Neural-network predictions for possibly hypothetical materials (not calculations):

YPd2Si (space group Pnma), (001) surface; ML-r2SCAN; workfunction: 3.77 eV
WSe2(0001)/ZnGa2Se4(100) heterostructure; ML-r2SCAN+rVV10 with HSE06 band edges; ΔEv (film relative to the substrate): 1.90 eV
orthorhombic SnSr2S4 (space group Pbam); ML-r2SCAN; CBM effective mass: 0.34 m0
monoclinic BaSr2P2O8 (space group P2_1/c), phosphorus vacancy defect, in the growth that favours it most; ML-r2SCAN with HSE06 band edges (remark: further charges may be stable); formation energy with the Fermi level at midgap: 3.68 eV
triclinic ScSeS (space group P-1), Se–S antisite pair, charge: 0; ML-r2SCAN; ΔE for site exchange of a nearby atom pair: 0.15 eV
WNi/a-ZrO2 interface; ML-r2SCAN (remark: a learned potential made the glass); unrelaxed W_sep: 2.55 J m⁻²
amorphous Al84Zr16 oxynitride with 50% N; ML-r2SCAN+rVV10 (remark: a learned potential made the glass); Young's modulus: 183 GPa
a-Ta2O5–ZrO2–Al2O3–La2O3 (27.7 mol% Ta2O5, 54 mol% ZrO2, 11.7 mol% Al2O3, 6.6 mol% La2O3); ML-r2SCAN+rVV10 (remark: a learned potential made the glass); formation energy: -3.36 eV atom⁻¹
tetragonal SiTe2 (silicon ditelluride) (space group I-42d), (001)-oriented surface, from the bulk band edges; ML-r2SCAN; ionization energy: 5.58 eV
Zr36Y28W25P11 metallic glass (at.%); ML-r2SCAN (remark: a learned potential made the glass; the modulus is about 15% above a fully relaxed glass's); Young's modulus: 81 GPa
La6Pd5Cu (space group Cmmm); ML-r2SCAN; ΔHf: -0.67 eV atom⁻¹
TlFe(TeO4)2 (space group R-3); ML-r2SCAN+U; estimated bandgap: 2.26 eV